film of CrB-type NiB (111) on cubic Ba2MgWO6 (110)
functional: ML-r2SCAN+rVV10 with HSE06 band edges
remark: this method failed a lab check
electron barrier: 0.70 eV

film of cubic LaS (100) on cubic AlAs (110)
functional: ML-r2SCAN+rVV10 with HSE06 band edges
remark: this method failed a lab check
electron barrier: 0.84 eV

film of rhombohedral Y2C (10-14) on fluorite-type HgF2 (110)
functional: ML-r2SCAN+rVV10 with HSE06 band edges
remark: this method failed a lab check
electron barrier: -0.19 eV

film of hexagonal BaAg5 (10-10) on rhombohedral BaTiF6 (11-20)
functional: ML-r2SCAN+rVV10 with HSE06 band edges
remark: this method failed a lab check
electron barrier: 0.47 eV

film of trigonal Ti3O (10-10) on rock-salt LiF (100)
functional: ML-r2SCAN+rVV10 with HSE06 band edges
remark: this method failed a lab check
electron barrier: 4.09 eV

film of tetragonal TiAl3 (112) on orthorhombic ZrGeTe4 (010)
functional: ML-r2SCAN+rVV10 with HSE06 band edges
remark: this method failed a lab check
electron barrier: 0.35 eV

film of orthorhombic TiSi (110) on tetragonal ZnSnAs2 (110)
functional: ML-r2SCAN+rVV10 with HSE06 band edges
remark: this method failed a lab check
electron barrier: 0.19 eV

film of CrB-type TaB (010) on orthorhombic PdS2 (001)
functional: ML-r2SCAN+rVV10 with HSE06 band edges
remark: this method failed a lab check
electron barrier: 0.37 eV

film of hexagonal MoN (10-10) on cubic TiCoSb (100)
functional: ML-r2SCAN+rVV10 with HSE06 band edges
remark: this method failed a lab check
electron barrier: 0.56 eV

Pm-3m ScAl3(110) on F-43m CuI(110)
functional: ML-r2SCAN+rVV10 with HSE06 band edges
remark: this method failed a lab check
electron barrier: 1.53 eV

film of orthorhombic Pd3Te2 (010) on hexagonal AlN (11-20)
functional: ML-r2SCAN+rVV10 with HSE06 band edges
remark: this method failed a lab check
electron barrier: 3.24 eV

P63/mmc Ti(0001) on Pbca ZnAs(010)
functional: ML-r2SCAN+rVV10 with HSE06 band edges
remark: this method failed a lab check
electron barrier: 0.67 eV

film of bcc Cs (110) on hexagonal GaN (10-10)
functional: ML-r2SCAN+rVV10 with HSE06 band edges
remark: this method failed a lab check
electron barrier: 0.68 eV

film of cubic TiW (110) [bcc (110)] on InAlP2 (100) [P-4m2] [zincblende (110)]
functional: ML-r2SCAN+rVV10 with HSE06 band edges
remark: this method failed a lab check
electron barrier: 0.74 eV

film of orthorhombic V2B3 (010) on orthorhombic Ag2SiO3 (001)
functional: ML-r2SCAN+rVV10 with HSE06 band edges
remark: this method failed a lab check
electron barrier: 0.27 eV

film of cubic HfN (100) on monoclinic Ag2SiS3 (10-1)
functional: ML-r2SCAN+rVV10 with HSE06 band edges
remark: this method failed a lab check
electron barrier: 0.43 eV

film of hexagonal NbB2 (11-20) on monoclinic B4C (010)
functional: ML-r2SCAN+rVV10 with HSE06 band edges
remark: this method failed a lab check
electron barrier: 2.30 eV

film of orthorhombic Ru5Si3 (010) on tetragonal Ba2ZrO4 (001)
functional: ML-r2SCAN+rVV10 with HSE06 band edges
remark: this method failed a lab check
electron barrier: 1.26 eV

I4/mmm Mn3Ga(112) on Fm-3m K2Se(111)
functional: ML-r2SCAN+rVV10 with HSE06 band edges
remark: this method failed a lab check
electron barrier: 1.44 eV

film of C15 ScNi2 (100) on monoclinic HfSe3 (001)
functional: ML-r2SCAN+rVV10 with HSE06 band edges
remark: this method failed a lab check
electron barrier: -0.03 eV

film of orthorhombic Y3Ge5 (010) on cubic BeS (110)
functional: ML-r2SCAN+rVV10 with HSE06 band edges
remark: this method failed a lab check
electron barrier: 1.46 eV

P63/mmc Ta2AlC(0001) on R-3 CaSnO3(10-14)
functional: ML-r2SCAN+rVV10 with HSE06 band edges
remark: this method failed a lab check
electron barrier: 0.46 eV

film of tetragonal V5Si3 (100) on rhombohedral BaTiO3 (11-20)
functional: ML-r2SCAN+rVV10 with HSE06 band edges
remark: this method failed a lab check
electron barrier: 0.26 eV

film of hexagonal Mg (10-10) on monoclinic Bi2Se3O10 (110)
functional: ML-r2SCAN+rVV10 with HSE06 band edges
remark: this method failed a lab check
electron barrier: 0.78 eV

film of fcc Ag (100) on orthorhombic Ca2Si (001)
functional: ML-r2SCAN+rVV10 with HSE06 band edges
remark: this method failed a lab check
electron barrier: 0.49 eV

film of hexagonal TaB2 (10-11) on cubic Ho2O3 (110)
functional: ML-r2SCAN+rVV10 with HSE06 band edges
remark: this method failed a lab check; 4f levels left out
electron barrier: 1.83 eV

P63/mmc Be(0001) on P42/mnm MgSb2O6(101)
functional: ML-r2SCAN+rVV10 with HSE06 band edges
remark: this method failed a lab check
electron barrier: -0.15 eV

film of tetragonal MnPd (001) on cubic CrN (100)
functional: ML-r2SCAN+rVV10 with HSE06 band edges
remark: this method failed a lab check
electron barrier: 0.35 eV

Pmmn RuB2(001) on Pnma Ba3GeO(010)
functional: ML-r2SCAN+rVV10 with HSE06 band edges
remark: this method failed a lab check
electron barrier: 0.62 eV

film of tetragonal TiAl3 (112) on orthorhombic GeS (100)
functional: ML-r2SCAN+rVV10 with HSE06 band edges
remark: this method failed a lab check
electron barrier: 0.73 eV

P42/mnm RuO2(110) on Fm-3m TmN(100)
functional: ML-r2SCAN+rVV10 with HSE06 band edges
remark: this method failed a lab check; 4f levels left out
electron barrier: 0.74 eV

film of cubic ZrN (100) on hexagonal SrP (10-10)
functional: ML-r2SCAN+rVV10 with HSE06 band edges
remark: this method failed a lab check
electron barrier: 0.19 eV